Estimated by a model fitted to DFT

| Formula | Method | Remark | Work of separation [J/m²] |
|---|---|---|---|
| Be(0001)/tetragonal zirconia-type HfO<sub>2</sub>(101) | surrogate r2SCAN+rVV10 | this method failed a lab check: a work of adhesion's change between two substrates | 1.19 |
| RuAl(110)/NiSi<sub>2</sub>(110) | surrogate r2SCAN+rVV10 | this method has passed no lab check, and failed one on pairs that react | 4.12 |
| P213 RhSi(110) on Fm-3m BaS(100) | surrogate r2SCAN+rVV10 | this method failed a lab check: work of separation | 0.91 |
| Ba₃GeO (010) [Pnma] on top of Ag₂BaSnSe₄ (001) [I222] | surrogate r2SCAN+rVV10 | - | 1.29 |
| R-3m Bi(0001) on F-43m BeTe(111)B | surrogate r2SCAN+rVV10 | this method failed a lab check: work of separation | 0.3 |
| skutterudite IrAs<sub>3</sub>(100) with a cubic AgCl(100) overlayer | surrogate r2SCAN+rVV10 | - | 0.73 |
| K2NiF4-type Ba<sub>2</sub>ZrS<sub>4</sub>(001) with a tetragonal Sr<sub>4</sub>As<sub>2</sub>O(001) overlayer | surrogate r2SCAN+rVV10 | - | 1.14 |
| stannite-type Cu<sub>2</sub>CdGeTe<sub>4</sub>(001) with a tetragonal PbF<sub>4</sub>(001) overlayer | surrogate r2SCAN+rVV10 | - | 1.45 |
| tetragonal Fe<sub>2</sub>B(211) with a 3C-Ag(110) overlayer | surrogate r2SCAN+rVV10 | - | 2.32 |
| I41md TaP(001) on Pnma PtSi(100) | surrogate r2SCAN+rVV10 | - | 4.08 |
| cubic BaSnO<sub>3</sub>(100) with a trirutile MgSb<sub>2</sub>O<sub>6</sub>(001) overlayer | surrogate r2SCAN+rVV10 | - | 1.66 |
| orthorhombic Nb<sub>2</sub>B<sub>3</sub>(010) with a cubic PtAl(111) overlayer | surrogate r2SCAN+rVV10 | - | 4.63 |